1. Na<sub>2</sub>HgGe<sub>2</sub>S<sub>6</sub> (Cc, #9), (10-1)-oriented surface, from the bulk band edges: ML-r²SCAN+rVV10 IP 6.2 eV
2. MnFe<sub>2</sub>S<sub>4</sub> (I-42m, #121), (101)-oriented surface, from the bulk band edges: ML-HSE06 hybrid DFT IP 7.0 eV
3. MnTi<sub>2</sub>O<sub>6</sub> (Pbcn, #60), (100)-oriented surface, from the bulk band edges: ML-r²SCAN+U IP 8.1 eV
4. AgSbSeS (Pnma, #62), (001)-oriented surface, from the bulk band edges: ML-HSE06 hybrid DFT IP 5.7 eV
5. Ga<sub>2</sub>Al<sub>4</sub>O<sub>8</sub>(O<sub>2</sub>) (Pnnm, #58), (101)-oriented surface, from the bulk band edges: ML-HSE06 hybrid DFT IP 8.3 eV
6. C6H9NO4 (P212121), (001) surface, from the bulk band edges: ML-HSE06 hybrid DFT IP 7.1 eV
7. zirconium triselenide (Cmcm, #63), (110)-oriented surface, from the bulk band edges: ML-r²SCAN+rVV10 IP 5.3 eV
8. SrSe<sub>2</sub> (C2/c, #15), (10-1)-oriented surface, from the bulk band edges: ML-r²SCAN+rVV10 IP 5.0 eV
9. ZIS (Fd-3m, #227), (211)-oriented surface, from the bulk band edges: ML-r2SCAN meta-GGA IP 6.9 eV
10. ReAgMo<sub>2</sub>O<sub>10</sub> (P2<sub>1</sub>/m, #11), (10-1)-oriented surface, from the bulk band edges: ML-r2SCAN meta-GGA IP 7.3 eV
11. germanium(IV) nitride (Fd-3m, #227), (100)-oriented surface, from the bulk band edges: ML-r2SCAN meta-GGA IP 6.4 eV
12. CrSi<sub>2</sub>N<sub>4</sub> (P4<sub>2</sub>/mnm, #136), (301)-oriented surface, from the bulk band edges: ML-HSE06 hybrid DFT IP 6.1 eV